Q: What does ML-r²SCAN give for the Ga4GeO8(20-1) surface in C2/m?
A: The ionization potential (IP) is 8.31 eV.

Task: estimate the ML-GW (G0W0@r2SCAN) result for Rb4MgGa2TiSe2S6 in C2/m.
Answer: estimated band gap Eg 2.62 eV

Task: estimate the ML-PBEsol result for Ga3Si8Sn3 in P63/m.
Answer: room-temperature resistivity 45.2 μΩ·cm

Q: What does ML-r²SCAN give for intermetallic NiPt9Ga2 in P4/mmm?
A: The bulk modulus K is 244 GPa.

Q: What does ML-r²SCAN give for Ga in Cu at 650 K?
A: The Gibbs energy of GB segregation is -0.23 eV.

Q: What does ML-r²SCAN give for Fe5Rh6Si in C2/m?
A: The shear modulus μ is 86 GPa.

Q: What does ML-r²SCAN give for largely disordered Ca3Ti on top of amorphous SiO2 (remark: a learned potential made the glass; this method failed a lab check)?
A: The effective workfunction Φ_eff is 2.97 eV.

Task: estimate the ML-r2SCANh result for K16CaPu12Mg3O48 in Cmc21 (remark: without LO-TO splitting).
Answer: highest-frequency Γ mode without LO–TO splitting 813 1/cm

Q: What does ML-r²SCAN give for intermetallic Y5Zr5Rh6 in P4/mmm?
A: The plasma frequency ωp is 2.91 eV.

Q: What does ML-r²SCAN give for a dilute Si solute in In in I4/mmm?
A: The heat of solution ΔH_sol from the pure element is 1.24 eV.

Task: estimate the ML-r2SCAN+rVV10 with HSE06 band edges result for a tetragonal Nb4O5(201) contact to tetragonal Sr3Ti2O7(001) (remark: this method failed a lab check).
Answer: electron barrier height 0.27 eV

Task: estimate the ML-r2SCAN+rVV10 result for the (100) surface of Ca3CdSe4 in P-43m.
Answer: surface energy σ 0.60 J m-2

Task: estimate the ML-r²SCAN result for intermetallic La6Co2Rh in Immm.
Answer: estimated band gap Eg 0.00 eV

Q: What does ML-HSE06 + SOC give for MgS0.625Te0.375/In0.5625Al0.3125Ga0.125As on InP(001) (remark: this method failed a lab check)?
A: The conduction band lineup (In0.5625Al0.3125Ga0.125As measured from MgS0.625Te0.375) is -0.91 eV.

Q: What does ML-r²SCAN give for RhSn/Ge(100)?
A: The interfacial energy is 0.72 J m-2.

Q: What does ML-HSE06 give for amorphous As60Te19S21 (remark: a learned potential made the glass)?
A: The estimated band gap excluding tail states is 1.71 eV.